{"compound": "β-(Al0.125Ga0.875)2O3/β-Ga2O3 heterojunction, pseudomorphic on β-AlIn0.5Ga0.5O3(−201)", "method": "an ML model of a dielectric-dependent hybrid with spin–orbit coupling", "remark": "this method failed a lab check", "CBO (β-Ga2O3 − β-Al0.25Ga1.75O3) [eV]": -0.16}
{"compound": "Sr0.5Ca0.5Zr0.75Hf0.25O3/SrSnO3 heterojunction, pseudomorphic on PbSnO3(001)", "method": "an ML model of a dielectric-dependent hybrid with spin–orbit coupling", "remark": "this method failed a lab check", "CBO (SrSnO3 − Sr0.5Ca0.5Zr0.75Hf0.25O3) [eV]": -2.01}
{"compound": "BaSn0.75Ti0.25O3/La0.5Y0.5LuO3 on PbZr0.5Hf0.5O3(001)", "method": "an ML model of a dielectric-dependent hybrid with spin–orbit coupling", "remark": "this method failed a lab check", "CBO (La0.5Y0.5LuO3 − BaSn0.75Ti0.25O3) [eV]": 2.99}
{"compound": "β-Al0.5In0.25Ga1.25O3/β-AlGaO3 heterojunction, pseudomorphic on β-Al0.75In0.5Ga0.75O3(010)", "method": "an ML model of a dielectric-dependent hybrid with spin–orbit coupling", "remark": "this method failed a lab check", "CBO (β-AlGaO3 − β-Al0.5In0.25Ga1.25O3) [eV]": 0.77}
{"compound": "BaTiO3/K0.5Na0.5NbO3 heterojunction, pseudomorphic on LaScO3(001)", "method": "an ML model of a dielectric-dependent hybrid with spin–orbit coupling", "remark": "this method failed a lab check", "CBO (K0.5Na0.5NbO3 − BaTiO3) [eV]": -0.33}
{"compound": "Ba0.5Sr0.5ZrO3/LaAl0.75Y0.25O3 heterojunction, pseudomorphic on NdScO3(001)", "method": "an ML model of a dielectric-dependent hybrid with spin–orbit coupling", "remark": "this method failed a lab check", "CBO (LaAl0.75Y0.25O3 − Ba0.5Sr0.5ZrO3) [eV]": 1.12}
{"compound": "Ba0.5Pb0.5TiO3/CaSnO3 heterojunction, pseudomorphic on BaTiO3(001)", "method": "an ML model of a dielectric-dependent hybrid with spin–orbit coupling", "remark": "this method failed a lab check", "CBO (CaSnO3 − Ba0.5Pb0.5TiO3) [eV]": 0.59}
{"compound": "SrZr0.25Hf0.75O3/LaScO3 heterojunction, pseudomorphic on PbHf0.25Ti0.75O3(001)", "method": "an ML model of a dielectric-dependent hybrid with spin–orbit coupling", "remark": "this method failed a lab check", "CBO (LaScO3 − SrZr0.25Hf0.75O3) [eV]": 0.52}
{"compound": "BiScO3/KNbO3 heterojunction, pseudomorphic on YLuO3(001)", "method": "an ML model of a dielectric-dependent hybrid with spin–orbit coupling", "remark": "this method failed a lab check", "CBO (KNbO3 − BiScO3) [eV]": -1.16}
{"compound": "PbHfO3/PbTiO3 heterojunction, pseudomorphic on K0.5Na0.5TaO3(001)", "method": "an ML model of a dielectric-dependent hybrid with spin–orbit coupling", "remark": "this method failed a lab check", "CBO (PbTiO3 − PbHfO3) [eV]": -0.33}
{"compound": "YScO3/AgNbO3 heterojunction, pseudomorphic on SrTiO3(001)", "method": "an ML model of a dielectric-dependent hybrid with spin–orbit coupling", "remark": "this method failed a lab check", "CBO (AgNbO3 − YScO3) [eV]": -3.73}
{"compound": "La0.5Y0.5Ga0.5Lu0.5O3/LaAl0.5Y0.5O3 on BaSn0.5Ti0.5O3(001)", "method": "an ML model of a dielectric-dependent hybrid with spin–orbit coupling", "remark": "this method failed a lab check", "CBO (LaAl0.5Y0.5O3 − La0.5Y0.5Ga0.5Lu0.5O3) [eV]": 0.05}